Surrogate-model predictions

{"formula": "zinc-blende GaAs", "sg": "F-43m", "case": "H atom at an interstitial site beside Y in place of one Ga atom", "xc": "ML-predicted HSE06", "E_B (neutral) [eV]": 0.3}